Machine-learning estimates, not calculations

| crystal | symmetry | case | functional | result |
|---|---|---|---|---|
| quartz-type GeO2 | - | Nb–S complex (Nb_{Ge}–S_{O}) | surrogate hybrid DFT (HSE06) | binding energy Eb for neutral pair from neutral constituents (isolated defects minus complex) 0.29 eV |
| α-Al2O3 | R-3c | Li–N complex (Li_{Al}–N_{O}) | surrogate hybrid DFT (HSE06) | binding energy Eb for Li_{Al}′ + N_{O}^{×} → (Li_{Al}–N_{O})′ (isolated defects minus complex) 1.23 eV |
| alpha-quartz SiO2 | - | vacancy–K complex (Vac_{O}–K_{i}) | ML-predicted hybrid DFT (HSE06) | binding energy Eb for Vac_{O}^{×} + K_{i}′ → (Vac_{O}–K_{i})′ (isolated defects minus complex) 0.87 eV |
| diamond-cubic Ge | Fd-3m | S–Te complex (S_{Ge}–Te_{Ge}) | estimated hybrid DFT (HSE06) | binding energy Eb for p-type limit, EF = Ev (isolated defects minus complex) 0.72 eV |
| 4H-SiC | - | Sn–O complex (Sn_{C}–O_{i}) | estimated hybrid DFT (HSE06) | binding energy Eb for Sn_{C}^{•} + O_{i}^{×} → (Sn_{C}–O_{i})^{•} (isolated defects minus complex) 0.78 eV |
| diamond cubic Si | - | Cr–N complex (Cr_{i}–N_{i}) | estimated hybrid DFT (HSE06) | binding energy Eb for Cr_{i}^{•} + N_{i}^{×} → (Cr_{i}–N_{i})^{•} (isolated defects minus complex) 1.46 eV |
| wurtzite AlN | P63mc | Be–Fe complex (Be_{Al}–Fe_{Al}) | ML-hybrid DFT (HSE06) | binding energy Eb for EF = Ev + Eg/2 (isolated defects minus complex) 0.11 eV |
| zinc blende ZnS | F-43m | Be–Ta complex (Be_{Zn}–Ta_{Zn}) | ML-estimated hybrid DFT (HSE06) | binding energy Eb for Be_{Zn}^{×} + Ta_{Zn}^{×} → (Be_{Zn}–Ta_{Zn})^{×} (isolated defects minus complex) 0.16 eV |